Machine-learning estimates, not calculations

Compound, Theory, Remark, W_sep [J/m2]
NbSi2(10-10) [P6222] grown on La(0001) [P63/mmc], ML-estimated r²SCAN+rVV10, -, 3.01
Co(111) [Fm-3m] grown on TiSe(10-10) [P63/mmc], ML-estimated r²SCAN+rVV10, -, 2.6
TaMoN(001) [P4/nmm] grown on YH2(111) [Fm-3m], ML-estimated r²SCAN+rVV10, -, 2.01
Rh(110) [Fm-3m] grown on Nb2Se9(010) [P-1], ML-estimated r²SCAN+rVV10, this method failed a lab check: work of separation, 2.55